Estimates from a network trained on simulations for possibly hypothetical materials (not first-principles results).

When the (111) surface plane of LaThSbSiO4 [Pbcm, orthorhombic] is calculated with ML-DFT-r2SCAN, the specific surface energy is 0.9 J m-2.
When the (112) surface plane of Hf2Mn4PdSe2 [I4/mmm, tetragonal] is calculated with ML-r2SCAN+rVV10, the specific surface energy is 1.2 J m-2.
When the (210) surface of Ca3SiTe [Pm-3m] is calculated with ML-DFT-PBEsol, the specific surface energy is 0.7 J m-2.
We ran ML-DFT-r2SCAN on the (001) surface plane of Sr5Si3 [I4/mcm, tetragonal] and found that its specific surface energy is 0.7 J m-2.
When the (110) surface plane of plumbic oxide [Pbcn, orthorhombic] is calculated with ML-r2SCAN+rVV10, the specific surface energy is 1.1 J m-2.
When the (11-1) surface of TiVN3 [P21/c] is calculated with ML-DFT-r2SCAN, the specific surface energy is 1.0 J m-2.
We ran ML-DFT-r2SCAN on the (010) surface plane of YNi2Ga [Pmma, orthorhombic] and found that its specific surface energy is 1.5 J m-2.
When the (40-3) surface plane of BaLa3Ir [C2/m, monoclinic] is calculated with ML-DFT-r2SCAN, the specific surface energy is 0.5 J m-2.